formula, symmetry, case, method, remark, result
"melt-quenched amorphous Ge–Si–Te–S (25 at.% Ge, 21 at.% Si, 14 at.% Te and 40 at.% S)", -, -, ML-r2SCAN+D3, a learned potential made the glass, formation energy per atom -0.3 eV/atom
amorphous As31Sb17Se52, -, -, ML-r2SCAN+rVV10, a learned potential made the glass, formation energy per atom -0.1 eV/atom
melt-quenched amorphous GeHfOx (Ge:Hf = 57:43), -, -, ML-r2SCAN+rVV10, a learned potential made the glass, Young's modulus E 88 GPa
Co9Fe8Y2, R-3m, -, ML-r2SCAN, -, bulk resistivity at room temperature 22 micro-ohm cm
I4/mmm Gd2BiO2 (001)/C2/c CaAl4O7 (100) interface, -, -, ML-r2SCAN+rVV10, this method failed a lab check, work of separation 1.4 J m-2
AuCa2Sb, Fm-3m, "S_{Sb} center, in the growth environment that most promotes this defect", ML-r2SCAN+rVV10 with HSE06 band edges, further charges may be stable, formation energy (EF = Eg/2) 1.7 eV
FrTl2TaTe4, I-42m, -, ML-r2SCAN+rVV10, -, effective mass of electrons 1.1 m_0
BaCuO8S2, P-1, -, ML-r2SCAN, -, heat of formation -1.8 eV/atom